Calculated results with some random noise added

orthorhombic Si2N2O, mobile interstitial Ti, q = +2, unpaired electrons: 2 / approximate r2SCAN / migration enthalpy (along [0 0 1]) 1.04 eV
m-ZrO2, nearest-neighbor pair of a F atom at an interstitial site and Ti at a Zr site / approximate HSE06 (remark: Ti_Zr–F_i can rearrange into a lower defect; F_i can rearrange into a lower defect) / binding energy of the complex formed via Ti_Zr(0) + F_i(-1) → Ti_Zr–F_i(-1) 0.13 eV
α-Al2O3 [R-3c], complex of substitutional carbon on the aluminum sublattice and a chlorine atom occupying an oxygen site / approximate HSE06 (remark: C_Al–Cl_O(-2) can rearrange into a lower defect; C_Al–Cl_O(-2) has rearranged away from the named sites; C_Al–Cl_O can rearrange into a lower defect; the host may rearrange around C_Al(-3)) / binding energy (positive if they attract) (C_Al(-3) + Cl_O(+1) → C_Al–Cl_O(-2)) 3.32 eV
ZnSe, interstitial Ca [+2], zinc-blende / approximate r2SCAN / migration energy (in all three dimensions) 0.86 eV
cubic CdTe, first-neighbour pair formed by a single Te vacancy and the Cd vacancy / approximate HSE06 / binding energy of the pair in charge state 0 1.52 eV
cubic BAs [F-43m], vacancy on the As site next to a V_B vacancy / approximate HSE06 (remark: v_As–v_B(-1) can rearrange into a lower defect; v_As–v_B(-2) can rearrange into a lower defect; v_As–v_B can rearrange into a lower defect) / position of the -1/-2 level above the VBM 1.03 eV
molybdenite (MoS2) [P63/mmc], F_S-O_S complex / approximate HSE06 / binding energy (Fermi level at the conduction band's bottom) 0.27 eV
bixbyite In2O3 [Ia-3], Zr_In-V_In pair / approximate HSE06 / charge-conserving binding energy for Zr_In(+1) + v_In(-3) → Zr_In–v_In(-2) 1.91 eV